triclinic Si18H10N4O4Pd(01-1) [P-1], from the bulk band edges / ML-HSE06 / ionization potential 5.54 eV
LiSr3RuO6 [R-3c], (10-11) surface, from the bulk band edges / ML-r2SCAN / ionization potential 4.24 eV
orthorhombic ZnCr2Se4(110) [Pmmn], from the bulk band edges / ML-r²SCAN+U / ionization potential 5.79 eV
H20C19S3N2O10 [P-1], (1-10) surface, from the bulk band edges / ML-HSE06 / ionization potential 6.47 eV
cubic Sc4C3(100) [I-43d], from the bulk band edges / ML-HSE06 / ionization potential 2.90 eV
triclinic BaLiV4Co2O14(011) [P-1], from the bulk band edges / ML-HSE06 / ionization potential 7.88 eV
Ho6WO12 [R-3], (01-12) surface, from the bulk band edges / ML-r2SCAN (remark: 4f levels left out) / ionization potential 5.38 eV
triclinic Ca8ThSb4S4(100) [P1], from the bulk band edges / ML-HSE06 / ionization potential 3.80 eV